Surrogate-model predictions

We ran ML-predicted HSE06 on a nearest-neighbor pair of a Nb_Zn substitution and Nb on the In site in InGaZnO4 in P2/m (an ordered alloy) (remark: shallow levels aren't counted) and found that its ε(+4/+3) referenced to the valence band edge is 2.06 eV.
When C on Te's site next to a vacancy of Te in zinc-blende CdTe is calculated with ML-estimated HSE06 (remark: shallow levels aren't counted), the ε(+2/0) above the valence band maximum is 0.12 eV.